These calculated values have been blurred a little, so none is exact

α-quartz SiO2, Ge on Si's site next to interstitial Na
functional: approximate HSE06
remark: the host may rearrange around Ge_Si–Na_i(-1)
E(+1/-1) − E_VBM: 5.74 eV

alpha-Al2O3 (space group R-3c), Hf on Al's site next to a vacancy of O
functional: approximate HSE06
binding energy (positive if they attract) (between neutral defects): 1.65 eV

BN (space group F-43m), V_B vacancy beside an O atom occupying a N site
functional: approximate HSE06
ε(-1/-2) measured down from the conduction band edge: 2.78 eV

alpha-quartz GeO2, P on the Ge site paired with P at a Ge site
functional: approximate HSE06
remark: the host may rearrange around P_Ge–P_Ge(0)
neutral complex dissociation energy: 0.89 eV